Estimated by a model fitted to DFT

Crystal & Space group & Case & Functional & Remark & Result \\
\hline
alpha-quartz SiO2 & - & complex of Se at an O site and Sn in place of one Si atom & ML-estimated HSE06 & shallow levels aren't counted & distance of the +3/+1 level below the conduction band 6.87 eV \\
hexagonal GaN & - & interstitial C next to interstitial Ni & ML-predicted HSE06 & - & binding energy for E_F pinned at the valence band's top -1.62 eV \\
Y2O3 & - & Se(i) [0], bixbyite & ML-estimated r2SCAN & - & migration barrier 1.12 eV \\
ZrO2 & P21/c & cobalt migration by the interstitial mechanism, monoclinic, charge +3 & estimated r2SCAN & - & migration energy 3.41 eV \\